Surrogate-model predictions

{"compound": "Mg (0001)/X1 oxyorthosilicate-type La2SiO5 (100) interface", "method": "surrogate r2SCAN+rVV10", "remark": "this method failed a lab check: a work of adhesion's change between two substrates", "work of separation [J m⁻²]": 0.86}
{"compound": "LaRh2 (110)/Nb3Sn (110) junction", "method": "surrogate r2SCAN+rVV10", "work of separation [J m⁻²]": 5.36}
{"compound": "Au (100)/ScRh3 (100) junction", "method": "surrogate r2SCAN+rVV10", "work of separation [J m⁻²]": 3.51}
{"compound": "ScPt3 (100)/Zr3Al3C5 (0001) junction", "method": "surrogate r2SCAN+rVV10", "work of separation [J m⁻²]": 4.23}
{"compound": "Cmcm HfSi2(010) on Im-3m Cr(100)", "method": "surrogate r2SCAN+rVV10", "work of separation [J m⁻²]": 3.99}
{"compound": "P63/mmc Be(0001) on F-43m CdTe(111)A", "method": "surrogate r2SCAN+rVV10", "remark": "this method failed a lab check: work of separation", "work of separation [J m⁻²]": 0.61}
{"compound": "V2B3 (010)/CaPtO3 (011) junction", "method": "surrogate r2SCAN+rVV10", "remark": "this method failed a lab check: work of separation", "work of separation [J m⁻²]": 4.83}
{"compound": "bcc W (110)/MgSe2 (100) junction", "method": "surrogate r2SCAN+rVV10", "remark": "this method failed a lab check: work of separation", "work of separation [J m⁻²]": 2.56}